{"compound": "In0.3125Al0.4375Ga0.25N/Mg0.25Cd0.125Zn0.625O heterojunction on Mg0.1875Zn0.8125O(10−10)", "method": "ML-HSE06 + spin-orbit coupling", "remark": "this method failed a lab check", "electron barrier from the first layer into the second [eV]": 0.00}
{"compound": "InxGa1−xAs (x = 0.4375)/InxAl1−xP (x = 0.5) heterojunction on InP(001)", "method": "ML-HSE06 + spin-orbit coupling", "remark": "this method failed a lab check", "electron barrier from the first layer into the second [eV]": 0.60}
{"compound": "AlxGa1−xN (x = 0.6875)/In0.125Al0.5625Ga0.3125N heterojunction on GaN(0001)", "method": "ML-HSE06 + spin-orbit coupling", "remark": "this method failed a lab check", "electron barrier from the first layer into the second [eV]": -0.59}
{"compound": "ZnSe/In0.1875Al0.25Ga0.5625As heterojunction on Al0.6875Ga0.3125As(001)", "method": "ML-HSE06 + spin-orbit coupling", "remark": "this method failed a lab check", "electron barrier from the first layer into the second [eV]": -0.02}
{"compound": "In0.1875Al0.125Ga0.6875As0.75P0.25/AlAs heterojunction on Al0.0625Ga0.9375P(110)", "method": "ML-HSE06 + spin-orbit coupling", "remark": "this method failed a lab check", "electron barrier from the first layer into the second [eV]": -0.30}
{"compound": "In0.0625Al0.4375Ga0.5As/Si1−xGex (x = 0.875) heterojunction on In0.41Al0.59As(001)", "method": "ML-HSE06 + spin-orbit coupling", "remark": "this method failed a lab check", "electron barrier from the first layer into the second [eV]": -0.36}
{"compound": "InAs0.375P0.625/CdS on InP(001)", "method": "ML-HSE06 + spin-orbit coupling", "remark": "this method failed a lab check", "electron barrier from the first layer into the second [eV]": -0.02}
{"compound": "GaAs1−xSbx (x = 0.875)/In0.3125Ga0.6875As0.625Sb0.375 heterojunction on InAs(001)", "method": "ML-HSE06 + spin-orbit coupling", "remark": "this method failed a lab check", "electron barrier from the first layer into the second [eV]": -0.45}
{"compound": "Al0.4375Ga0.5625As/In0.1875Al0.0625Ga0.75As on InP(001)", "method": "ML-HSE06 + spin-orbit coupling", "remark": "this method failed a lab check", "electron barrier from the first layer into the second [eV]": -0.49}
{"compound": "InxGa1−xAs (x = 0.5)/AlxGa1−xAs (x = 0.5) heterojunction on Ge(110)", "method": "ML-HSE06 + spin-orbit coupling", "remark": "this method failed a lab check", "electron barrier from the first layer into the second [eV]": 0.64}
{"compound": "GaP1−xSbx (x = 0.1875)/GaAs heterojunction on GaAs(001)", "method": "ML-HSE06 + spin-orbit coupling", "remark": "this method failed a lab check", "electron barrier from the first layer into the second [eV]": -0.18}
{"compound": "In0.75Al0.25As0.3125P0.125Sb0.5625/HgxMg1−xTe (x = 0.3125) heterojunction on CdTe(001)", "method": "ML-HSE06 + spin-orbit coupling", "remark": "this method failed a lab check", "electron barrier from the first layer into the second [eV]": 0.62}
{"compound": "GaAs1−xSbx (x = 0.4375)/AlAs1−xSbx (x = 0.5625) heterojunction on In0.9375Ga0.0625P(001)", "method": "ML-HSE06 + spin-orbit coupling", "remark": "this method failed a lab check", "electron barrier from the first layer into the second [eV]": 0.37}
{"compound": "ZnxCd1−xSe (x = 0.25)/ZnS1−xTex (x = 0.625) heterojunction on InP(001)", "method": "ML-HSE06 + spin-orbit coupling", "remark": "this method failed a lab check", "electron barrier from the first layer into the second [eV]": 0.90}
{"compound": "ZnS1−xTex (x = 0.4375)/In0.6875Ga0.3125As0.6875Sb0.3125 heterojunction on GaAs(110)", "method": "ML-HSE06 + spin-orbit coupling", "remark": "this method failed a lab check", "electron barrier from the first layer into the second [eV]": -0.80}
{"compound": "InxAl1−xP (x = 0.625)/GaAs1−xPx (x = 0.5) heterojunction on Al0.25Ga0.75P(001)", "method": "ML-HSE06 + spin-orbit coupling", "remark": "this method failed a lab check", "electron barrier from the first layer into the second [eV]": 0.38}
{"compound": "In0.9375Ga0.0625As0.1875P0.8125/Al0.5Ga0.5As on InP(001)", "method": "ML-HSE06 + spin-orbit coupling", "remark": "this method failed a lab check", "electron barrier from the first layer into the second [eV]": 0.50}
{"compound": "Zn0.375Cd0.625Se/InP on InP(001)", "method": "ML-HSE06 + spin-orbit coupling", "remark": "this method failed a lab check", "electron barrier from the first layer into the second [eV]": 0.12}
{"compound": "In0.125Ga0.875As0.625Sb0.375/In0.625Al0.375As0.75P0.25 heterojunction on In0.375Al0.625As(001)", "method": "ML-HSE06 + spin-orbit coupling", "remark": "this method failed a lab check", "electron barrier from the first layer into the second [eV]": 0.11}
{"compound": "Al0.25Ga0.75As0.75P0.25/AlxGa1−xP (x = 0.75) heterojunction on In0.6875Ga0.3125P(110)", "method": "ML-HSE06 + spin-orbit coupling", "remark": "this method failed a lab check", "electron barrier from the first layer into the second [eV]": -0.15}
{"compound": "In0.375Al0.5625Ga0.0625N/In0.0625Al0.875Ga0.0625N heterojunction on ZnO(0001)", "method": "ML-HSE06 + spin-orbit coupling", "remark": "this method failed a lab check", "electron barrier from the first layer into the second [eV]": 1.29}
{"compound": "AlAs1−xPx (x = 0.125)/HgxMg1−xSe (x = 0.375) heterojunction on GaAs(001)", "method": "ML-HSE06 + spin-orbit coupling", "remark": "this method failed a lab check", "electron barrier from the first layer into the second [eV]": -0.71}
{"compound": "InAs1−xPx (x = 0.125)/InxGa1−xAs (x = 0.5625) heterojunction on InP(001)", "method": "ML-HSE06 + spin-orbit coupling", "remark": "this method failed a lab check", "electron barrier from the first layer into the second [eV]": 0.08}
{"compound": "Sn/Si0.96875Ge0.03125 on Si0.21875Ge0.78125(001)", "method": "ML-HSE06 + spin-orbit coupling", "remark": "this method failed a lab check", "electron barrier from the first layer into the second [eV]": -0.62}